# Neural-network predictions

Task: estimate the ML-r2SCAN meta-GGA result for Fe₁₇Ag₂B₂Pt₆(201) surface [No. 8].
Answer: work function 4.49 eV

Task: estimate the ML-r2SCAN meta-GGA result for Ca₂Cu₉Au(013) surface [No. 47].
Answer: work function 3.74 eV

Task: estimate the ML-r2SCAN meta-GGA result for NiC₃(0001) surface [No. 147].
Answer: work function 4.52 eV

Task: estimate the ML-r2SCAN meta-GGA result for FeNi₃Si₄(022̄1) surface [No. 146].
Answer: work function 4.81 eV

Q: What does ML-DFT (PBEsol) give for Pr₁₄HfTaMn₉Rh₁₄(112) surface [No. 64]?
A: The work function is 3.08 eV.

Q: What does ML-r2SCAN meta-GGA give for Sm₄Cd₃Rh₁₄W₇(310) surface [No. 65]?
A: The work function is 4.00 eV.

Task: estimate the ML-r2SCAN meta-GGA result for Zn₇Sn(001) surface [No. 123].
Answer: work function 4.33 eV

Q: What does ML-r2SCAN meta-GGA give for Y₂Rh₂Ni(010) surface [No. 64]?
A: The work function is 3.03 eV.